Estimates for ideal, clean interfaces

## R-3c NaNO3(10-11) on P2/c YTaO4(001)
ML-estimated r2SCAN+rVV10 results
work of separation: 0.65 J/m²

## Pm-3m VRh3(100) on I4/mmm Ba2PbO4(001)
ML-estimated r2SCAN+rVV10 results
remark: this method failed a lab check: work of separation
work of separation: 2.22 J/m²

## cubic FeS2(100)/α-CdP2(100) interface
ML-estimated r2SCAN+rVV10 results
work of separation: 1.05 J/m²

## hexagonal GaN(10-10)/chalcopyrite CaGeN2(110) interface
ML-estimated r2SCAN+rVV10 results
work of separation: 1.73 J/m²

## hexagonal Pt2Ge(10-10)/cubic NbN(100) interface
ML-estimated r2SCAN+rVV10 results
work of separation: 2.39 J/m²

## monoclinic Nb2Se(001)/α-Pt2Si(101) interface
ML-estimated r2SCAN+rVV10 results
work of separation: 1.59 J/m²

## hexagonal GaN(0001)B/trigonal ZrSe2(0001) interface
ML-estimated r2SCAN+rVV10 results
work of separation: 0.53 J/m²

## monoclinic Ta2Se3(10-1)/cuprite Cu2O(110) interface
ML-estimated r2SCAN+rVV10 results
remark: this method failed a lab check: work of separation
work of separation: 0.88 J/m²